ML-r2SCAN predicts that orthorhombic HfW2Sn6 (C222, #21) has a bulk modulus of 119 GPa.

ML-PBEsol predicts that Hf5Ag2C8 (P-6m2) has a bulk modulus of 200 GPa.

ML-r2SCAN+rVV10 predicts that Pb3Pt4Mn4 (Imm2) has a bulk modulus of 105 GPa.

ML-r2SCAN gives monoclinic Cu4PtO5 (P2/m, #10) a bulk modulus of 164 GPa.

ML-r2SCAN+rVV10 gives hexagonal potassium lutetium sulfide (P63/mmc, #194) a bulk modulus of 51.1 GPa.

ML-r2SCAN predicts that monoclinic Sc2Ta3Ge4 (P21/c, #14) has a bulk modulus of 156 GPa.

ML-r2SCAN+D4 predicts that ZnAlAsS (Pmm2) has a bulk modulus of 74 GPa.

ML-r2SCAN predicts that triclinic BaTaON2 (P-1, #2) has a bulk modulus of 109 GPa.

ML-r2SCAN+rVV10 predicts that monoclinic C11H16N2O4S (P21, #4) has a bulk modulus of 13.1 GPa.

ML-r2SCAN predicts that hexagonal Sc3Sn (P63/mmc, #194) has a bulk modulus of 70 GPa.

ML-r2SCAN predicts that Re3B (P42/n) has a bulk modulus of 362 GPa.

ML-r2SCAN predicts that triclinic potassium orthogermanate (P-1, #2) has a bulk modulus of 38.9 GPa.